# Neural-network predictions for possibly hypothetical materials (not simulated directly)

crystal  space group  case  method  remark  result
Ca₄TaGa₂SbO₁₂  P1, no. 1  -  ML-HSE06  -  ε∞ 3.8
Zn₇Bi  Fm3̄m, no. 225  -  ML-r²SCAN  -  Drude plasma frequency 8.2 eV
amorphous Ba61Nb20Ti19 oxide  -  -  ML-r²SCAN  a learned potential made the glass  static dielectric constant 15
Ca₁₆FeSi₇O₃₂  P1, no. 1  (112̄) surface plane  ML-r²SCAN  -  E_surf 1.0 J m-2
film of monoclinic HfS₃ (001) on cubic ZnTe (110)  -  -  ML-r2SCAN+rVV10 with HSE06 band edges  -  band offset VBM(HfS₃) − VBM(ZnTe) -1.3 eV
LaRh₃/AlN (0001) Schottky junction  -  -  ML-r2SCAN with HSE06 band edges  this method failed a lab check  electron Schottky barrier 2.9 eV
half-Heusler ZrCoBi (110) on top of tetragonal CsAgO (110)  -  -  ML-r2SCAN+rVV10  this method failed a lab check  ideal work of separation (W_sep) 1.2 J m-2
GaGd₄Sb₅  Imm2, no. 44  single Gd ↔ Ga site swap, charge: 0  ML-r2SCAN+rVV10  -  close anti-site pair energy 2.3 eV
Cr₂S₄BrClO₁₆  Imm2, no. 44  single Br ↔ Cr site swap, charge: 0  ML-r2SCAN+U  -  close anti-site pair energy 2.7 eV
La₃BiO₄Se₃  Amm2, no. 38  -  ML-HSE06  -  estimated energy gap 2.1 eV
Mg2AlGaSi  Immm  (001) surface  ML-r²SCAN  -  E_surf 0.7 J m-2
amorphous SiO2/HfO2 with an oxide layer of 75% Pa and 25% Ra  -  -  ML-r²SCAN  a learned potential made the glass; this method failed a lab check; the HfO2 is largely crystalline  Vt shift -0.44 V
amorphous Se58Bi32Si10 oxide  -  -  ML-r2SCAN with HSE06's shift  a learned potential made the glass; this method failed a lab check  estimated Eg (Tauc) 4.3 eV
Pt (001)/Ta₂B (101) (CuAl2 structure) stack  -  -  ML-r2SCAN+rVV10  this method failed a lab check  separation work 5.7 J m-2
Ca26HoC27Se9  P3m1  (11-20) surface  ML-r²SCAN  -  WF 2.7 eV
Sb  R3̄m, no. 166  dilute solid solution of phosphorus  ML-r2SCAN+rVV10  -  ΔH_sol (elemental solute reference) 0.4 eV
HfMoCo2Si2  Fmm2  -  ML-r2SCAN+rVV10  -  estimated energy gap 0.0 eV
Fm-3m ScS(100) on Fm-3m MgS(100)  -  -  ML-r2SCAN+rVV10 with HSE06 band edges  this method failed a lab check  electron Schottky barrier 0.5 eV
Mn  P4₁32, no. 213  dilute solid solution of lanthanum  ML-r²SCAN  -  ΔH_sol (elemental solute reference) 1.9 eV
SiO  R3̄m, no. 166  (0001) surface plane  ML-r²SCAN  -  E_surf 0.2 J m-2
YPb₃/4H-SiC (0001) Schottky junction  -  -  ML-r2SCAN with HSE06 band edges  this method failed a lab check  electron Schottky barrier 1.4 eV
CdBeSe₂  Pmn2₁, no. 31  Cd on the Be site (CdBe)  ML-r2SCAN+rVV10 with HSE06 band edges  further charges may be stable  donor level (0/+1) above Ev 0.0 eV
a-Ge₅₈Sb₁₂Te₃₀ (at.%)  -  -  ML-HSE06  a learned potential made the glass  estimated bandgap without tail states 1.3 eV
Mn₈H₈O₂  P2₁/c, no. 14  Mn vacancy defect (VMn)  ML-HSE06  further charges may be stable  donor level (0/+1) above Ev 0.5 eV